Machine-learning estimates, not calculations

1. monoclinic ZrO$_{2}$, C at the O position paired with the O self-interstitial: surrogate hybrid DFT (HSE06) complex binding energy (positive if bound) for Fermi level at the host's own trapped hole's level -1.78 eV
2. InGaZnO4 (P2/m), La on Zn's site next to Ta on Ga's site, an ordered alloy: surrogate hybrid DFT (HSE06) complex binding energy (positive if bound) for neutral pair from neutral constituents -0.4 eV
3. AlN, Be at the Al position paired with Sn at the Al position: ML-estimated hybrid DFT (HSE06) complex binding energy (positive if bound) for Be$_\text{Al}$′ + Sn$_\text{Al}$′ ⇌ (Be$_\text{Al}$-Sn$_\text{Al}$)′′ -0.17 eV
4. beta-Ga2O3 (C2/m), Cd on Ga's site next to Ti on Ga's site: surrogate hybrid DFT (HSE06) complex binding energy (positive if bound) for Fermi level in the middle of the gap 0.62 eV
5. InP, O at the P position paired with Sb at the In position: surrogate hybrid DFT (HSE06) complex binding energy (positive if bound) for O$_\text{P}^{•}$ + Sb$_\text{In}^{••}$ ⇌ (O$_\text{P}$-Sb$_\text{In}$)$^{•••}$ -0.75 eV
6. alpha-quartz SiO2 (P3221), interstitial Cu next to interstitial H: ML-hybrid DFT (HSE06) complex binding energy (positive if bound) for Cu$_\text{i}^{•}$ + H$_\text{i}^{•}$ ⇌ (Cu$_\text{i}$-H$_\text{i}$)$^{••}$ -1.08 eV
7. hexagonal La2O3 (P-3m1), Y on La's site next to interstitial F: ML-predicted hybrid DFT (HSE06) complex binding energy (positive if bound) for Y$_\text{La}^{×}$ + F$_\text{i}$′ ⇌ (Y$_\text{La}$-F$_\text{i}$)′ 0.23 eV
8. 4H-SiC, As at the Si position paired with vanadium at the C position: ML-estimated hybrid DFT (HSE06) complex binding energy (positive if bound) for neutral pair from neutral constituents 1.87 eV
9. GaN, C at the Ga position paired with the Ga self-interstitial: ML-predicted hybrid DFT (HSE06) complex binding energy (positive if bound) for C$_\text{Ga}^{•}$ + Ga$_\text{i}^{•}$ + e⁻ ⇌ (C$_\text{Ga}$-Ga$_\text{i}$)$^{•}$ 3.98 eV
10. c-BN, Y at the B position paired with interstitial H: ML-hybrid DFT (HSE06) complex binding energy (positive if bound) for neutral pair from neutral constituents 0.73 eV
11. diamond (C), As at a substitutional site paired with Zn at a substitutional site: estimated hybrid DFT (HSE06) complex binding energy (positive if bound) for Fermi level in the middle of the gap 1.82 eV
12. beta-Si$_{3}$N$_{4}$ (P6$_{3}$/m), Sn at the Si position paired with interstitial H: estimated hybrid DFT (HSE06) complex binding energy (positive if bound) for Sn$_\text{Si}$′′ + H$_\text{i}$′ ⇌ (Sn$_\text{Si}$-H$_\text{i}$)′′′ -0.71 eV
13. ZnO, Cd at the Zn position paired with Li at the Zn position: estimated hybrid DFT (HSE06) complex binding energy (positive if bound) for Fermi level at the valence band maximum 0.5 eV
14. monoclinic HfO$_{2}$, Si at the Hf position paired with interstitial Li: surrogate hybrid DFT (HSE06) complex binding energy (positive if bound) for Si$_\text{Hf}$′ + Li$_\text{i}^{•}$ ⇌ (Si$_\text{Hf}$-Li$_\text{i}$)$^{×}$ 1.08 eV
15. ordered Hf$_{0.5}$Zr$_{0.5}$O$_{2}$ (Pc), Cu at the Zr position paired with Mn at the Zr position, alloy in an ordered configuration: ML-hybrid DFT (HSE06) complex binding energy (positive if bound) for neutral pair from neutral constituents 0.82 eV
16. zircon-type HfSiO$_{4}$, In at the Hf position paired with interstitial N: ML-hybrid DFT (HSE06) complex binding energy (positive if bound) for In$_\text{Hf}$′ + N$_\text{i}^{•}$ ⇌ (In$_\text{Hf}$-N$_\text{i}$)$^{×}$ 0.79 eV
17. cubic In$_{2}$O$_{3}$, S at the O position paired with interstitial Cr: estimated hybrid DFT (HSE06) complex binding energy (positive if bound) for Fermi level at the conduction band minimum 0.28 eV
18. diamond cubic Si (Fd-3m), Pd on Si's site next to Sb on Si's site: ML-hybrid DFT (HSE06) complex binding energy (positive if bound) for Pd$_\text{Si}$′ + Sb$_\text{Si}^{•}$ + e⁻ ⇌ (Pd$_\text{Si}$-Sb$_\text{Si}$)′ 0.69 eV
19. zinc-blende Si$_{0.5}$Ge$_{0.5}$ (F-43m), As at the Ge position paired with Bi at the Si position, alloy in an ordered configuration: ML-predicted hybrid DFT (HSE06) complex binding energy (positive if bound) for neutral pair from neutral constituents 0.89 eV
20. Ge, In at a substitutional site paired with Si at a substitutional site: surrogate hybrid DFT (HSE06) complex binding energy (positive if bound) for Fermi level in the middle of the gap 0 eV